Estimates for ideal, clean interfaces

BeSe(100) on cubic C(110) | estimated r2SCAN+rVV10 | work of separation per unit area: 1 J/m2
HfTe3(001) on Pt3Ge2(001) | estimated r2SCAN+rVV10 | work of separation per unit area: 0.73 J/m2
TiO2(110) (P42/mnm) on Xe(110) | estimated r2SCAN+rVV10 | work of separation per unit area: 0.14 J/m2
Dy2O3(110) on GaP(110) | estimated r2SCAN+rVV10 | work of separation per unit area: 1.4 J/m2
MgB2(0001) on Au(111) | estimated r2SCAN+rVV10 | work of separation per unit area: 2.81 J/m2
SrGa4(101) on ScNi2(110) | estimated r2SCAN+rVV10 | work of separation per unit area: 3.1 J/m2
ErMg(110) on Ca2Nb2O7(110) | estimated r2SCAN+rVV10 (remark: this method failed a lab check: work of separation) | work of separation per unit area: 2.09 J/m2
Pa-3 SrN2O6(100) on Fm-3m NaCl(100) | estimated r2SCAN+rVV10 | work of separation per unit area: 0.21 J/m2
Pm-3m YPd3(111) on F-43m SiGe(110) | estimated r2SCAN+rVV10 (remark: this method failed a lab check: work of separation) | work of separation per unit area: 2.68 J/m2
Im-3m W(110) on P-4m2 Si3Ge(112) [diamond structure (110)] | estimated r2SCAN+rVV10 (remark: this method failed a lab check: work of separation) | work of separation per unit area: 4 J/m2
HfH2(112) on BiTaO4(110) | estimated r2SCAN+rVV10 (remark: this method failed a lab check: work of separation) | work of separation per unit area: 2.47 J/m2
NdZn(110) on Ti6Ge5(110) | estimated r2SCAN+rVV10 | work of separation per unit area: 2.52 J/m2
AgMg(110) on a HfO2(100) (polar orthorhombic hafnia type) substrate | estimated r2SCAN+rVV10 (remark: this method failed a lab check: a work of adhesion's change between two substrates) | interface separation energy: 1.02 J/m2
rock-salt NbN(100) on CdZnTe2(001) [zincblende (100)] | estimated r2SCAN+rVV10 (remark: this method failed a lab check: work of separation) | work of separation per unit area: 0.95 J/m2
cubic PbTiO3(110) on DyCl3(010) | estimated r2SCAN+rVV10 | work of separation per unit area: 0.42 J/m2
ErSb(100) on AlN(10-10) | estimated r2SCAN+rVV10 (remark: this method failed a lab check: work of separation) | work of separation per unit area: 1.19 J/m2
Mo2N(100) on BaMg2P2(0001) | estimated r2SCAN+rVV10 (remark: this method failed a lab check: work of separation) | work of separation per unit area: 1.58 J/m2
CuS(0001) on hexagonal ZnS(10-10) | estimated r2SCAN+rVV10 (remark: this method failed a lab check: work of separation) | work of separation per unit area: 1.07 J/m2
Ti2AlC(0001) on Co2MnSi(111) | estimated r2SCAN+rVV10 | work of separation per unit area: 4.76 J/m2
P63mc PbI2(0001) [4H polytype] on P-3m1 Sm2O2Se(01-11) | estimated r2SCAN+rVV10 | work of separation per unit area: 0.16 J/m2
Pm(0001) on MoP(0001) | estimated r2SCAN+rVV10 | work of separation per unit area: 3.73 J/m2
P213 ZrOS(110) on F-43m CdTe(110) | estimated r2SCAN+rVV10 | work of separation per unit area: 0.41 J/m2
Pm-3m FeCo(110) on C2/c BiO2(100) | estimated r2SCAN+rVV10 (remark: this method failed a lab check: work of separation) | work of separation per unit area: 1.44 J/m2
Sr4P2O(001) on AgTaF6(001) | estimated r2SCAN+rVV10 | work of separation per unit area: 1.47 J/m2